Estimated by a model fitted to DFT

- RuO<sub>2</sub>(101) (P4<sub>2</sub>/mnm)/Ru<sub>4</sub>Si<sub>3</sub>(010) (Pnma) junction: estimated r²SCAN+rVV10 interfacial work of separation 2.61 J/m2
- Ti<sub>3</sub>Al(0001) (P6<sub>3</sub>/mmc)/AlAsO<sub>4</sub>(0001) (P3<sub>1</sub>21) junction: estimated r²SCAN+rVV10 (remark: this method failed a lab check: work of separation) interfacial work of separation 3.67 J/m2
- Nb<sub>3</sub>Si<sub>2</sub>(100) (P4/mbm)/BaAg<sub>2</sub>(011) (Imma) junction: estimated r²SCAN+rVV10 interfacial work of separation 1.78 J/m2
- Hf<sub>2</sub>Ge(112) (I4/mcm)/La<sub>2</sub>GeI<sub>2</sub>(0001) (R-3m) junction: estimated r²SCAN+rVV10 (remark: this method failed a lab check: work of separation) interfacial work of separation 0.59 J/m2
- V<sub>3</sub>B<sub>4</sub>(001) (Immm)/TiGe<sub>2</sub>(111) (Fddd) junction: estimated r²SCAN+rVV10 interfacial work of separation 3.79 J/m2
- Ti<sub>5</sub>Al<sub>2</sub>C<sub>3</sub>(0001) (R-3m)/LaRh<sub>2</sub>(100) (Fd-3m) junction: estimated r²SCAN+rVV10 interfacial work of separation 3.98 J/m2
- LaCd(100) (Pm-3m)/LaLuO<sub>3</sub>(100) (Pnma) junction: estimated r²SCAN+rVV10 (remark: this method failed a lab check: work of separation) interfacial work of separation 1.47 J/m2
- Bi(0001) (R-3m)/SiGe(110) (F-43m) junction: estimated r²SCAN+rVV10 (remark: this method failed a lab check: work of separation) interfacial work of separation 0.8 J/m2
- ZnGeO<sub>3</sub>(0001) (R-3)/RbHoSe<sub>2</sub>(0001) (R-3m) junction: estimated r²SCAN+rVV10 interfacial work of separation 0.43 J/m2
- LaZn(100) (Pm-3m)/YPt<sub>2</sub>(100) (Fd-3m) junction: estimated r²SCAN+rVV10 interfacial work of separation 3.09 J/m2
- SrTiO<sub>3</sub>(110) (Pm-3m)/BaTiO<sub>3</sub>(100) (Amm2) junction: estimated r²SCAN+rVV10 interfacial work of separation 1.35 J/m2
- Pm-3m LaMg(110) on P42/mnm SnO2(100): estimated r²SCAN+rVV10 (remark: this method failed a lab check: work of separation) interfacial work of separation 4.93 J/m2